crystal & symmetry & case & method & remark & result \\
\hline
monolayer WS2 on TaC(100) & - & - & ML-r²SCAN+rVV10 with HSE06 band edges & this method failed a lab check & Schottky barrier height for electrons 0.22 eV \\
P42/nmc ZrO2 (100)/Pnma LaBO3 (101) heterostructure & - & - & ML-r²SCAN+rVV10 with HSE06 band edges & - & VBO (ZrO2 − LaBO3) 0.47 eV \\
a-Si0.76Ca0.24O0.64N0.75 & - & - & ML-r²SCAN+rVV10 & a learned potential made the glass & per-atom formation energy -2.02 eV/atom \\
La2W2N5Li & Amm2 & - & ML-r²SCAN & - & B0 192 GPa \\
a-Ta2O5-GeO2-PbO-TiO2 (molar ratio 41.8:36.9:14.2:7.1) & - & - & ML-r²SCAN & a learned potential made the glass & ε(0) 15.4 \\
Sn3O2I2 & I41/a & - & ML-r²SCAN+rVV10 & - & electron band mass 0.54 m₀ \\
CsBC3ClF9 & P213 & V(F) defect & ML-DD-RSH-CAM & further charges may be stable & (0/+1) thermodynamic transition level above the valence band edge 5.40 eV \\
Al2YTe4 & C2/m & - & ML-r²SCAN & - & bare plasma frequency ωpl 2.15 eV \\
Fm-3m Al (111) on a C2/c SrSiO3 (100) substrate & - & - & ML-r²SCAN+rVV10 with HSE06 band edges & this method failed a lab check & Schottky barrier height for electrons 1.77 eV \\
Al2GaScO6 & P21/m & - & ML-r²SCAN & - & predicted band-gap energy 4.83 eV \\
RuGa2O5 & Pc & - & ML-r²SCAN & without LO-TO splitting & ω_max(Γ) 759 cm-1 \\
Yb3Ge5/N-terminated diamond (111) contact & - & - & ML-r²SCAN with HSE06 band edges & this method failed a lab check & Schottky barrier height for electrons 0.95 eV \\
MnInCr2O6 & P1 & (110) surface, from the bulk band edges & ML-HSE & - & E_vac − E_VBM 6.15 eV \\
a-Te53Sb47 & - & - & ML-r²SCAN+D3 & a learned potential made the glass & ΔE_form 0.03 eV/atom \\
amorphous Sb31S17As9Se43 & - & - & ML-r²SCAN+rVV10 & a learned potential made the glass & per-atom formation energy -0.15 eV/atom \\
Au5Rb8Cl & I-4 & - & ML-r²SCAN+D4 & - & B0 13.0 GPa \\